formula  symmetry  method  E_f [eV atom⁻¹]
NMn4  P63/mcm  ML-r2SCAN  -0.27